Output of a DFT surrogate for materials that may not exist.

Q: What does an ML model of the study of adsorption in HSE06 (starting from r2SCAN's structures) give for the (110) facet of orthorhombic Na<sub>3</sub>MnAs<sub>2</sub> [Ibam, orthorhombic]?
A: The energy of hydrogen adsorption with the Heyd–Scuseria–Ernzerhof (HSE06) functional is 0.12 eV.